All values below are estimates from a machine-learned model of what the named method would give, not calculations or measurements. Some random noise has been added.

The short answer is that the surrogate DFT-HSE06 pair binding energy (positive means attraction) for neutral pair from neutral constituents for Sr on Ge's site next to interstitial S in zinc-blende SiGe (F-43m, an ordered alloy) is 2.4 eV.
The predicted relaxed separation work (lower of the values for leaving the impurity on the film or on the substrate) for a layer of Ag(111) on a substrate of Ta-terminated aluminium diboride-type TaB2(0001) with 6.9 atoms/nm² of H sandwiched between them (remark: not checked against measurements), using surrogate DFT-r2SCAN, is 1.5 J/m^2.
As for a tantalum–nitrogen defect pair (Ta_Ge–N_Ge) in zinc blende SiGe (F-43m, alloy with ordered site occupancy), the pairing energy (positive if bound) for neutral defects with surrogate DFT-HSE06 comes out at 1.17 eV.
For a system consisting of the Ta interstitial in the interfacial region of Zr5Ge3/Si(001) (remark: an idealized interface), the surrogate DFT-r2SCAN best-site segregation energy is -2.8 eV.
What does surrogate DFT-HSE06 give for the binding energy (energy cost of separating the pair) for neutral pair from neutral constituents of a pair made of substitutional S and substitutional Mo in Ge? 2.1 eV.
Note on one W atom in an interstitial position at the buried interface of PtGa2-covered Si(111) (remark: an idealized interface): interfacial dopant segregation energy with surrogate DFT-r2SCAN is about -2.10 eV.
The value we adopt for the surrogate DFT-HSE06 binding energy for neutral pair from neutral constituents (> 0 is attractive) of a complex of a silver substitutional on gallium and a copper substitutional on gallium in monoclinic Ga2O3 is 0.8 eV.
Property: binding energy (positive if they attract) (between neutral defects); system: N on As's site next to interstitial Pt in CuAu-I ordered InGaAs2 (P-4m2, an ordered alloy); surrogate DFT-HSE06 value: 1.1 eV.
The short answer is that the surrogate DFT-r2SCAN minimum segregation energy (interface minus semiconductor interior, at the most favourable site) for Sc at an interstitial site sitting between the a-Y2O3 film and the Si(001) surface (remark: an idealized interface; a learned potential made the glass) is -3.20 eV.
Modelling a pair made of Au in an interstitial position and a substitutional Al atom (Au_i–Al_Ge) in diamond-cubic Ge (Fd-3m, no. 227) with surrogate DFT-HSE06, one finds that the association energy (neutral defects, positive if bound) is 0.43 eV.
Property: segregation energy (best interface site versus semiconductor bulk, negative values favour pile-up); system: interstitial Na at the Ta5Sb4/Ge(111) interface (remark: an idealized interface); surrogate DFT-r2SCAN value: -1.8 eV.
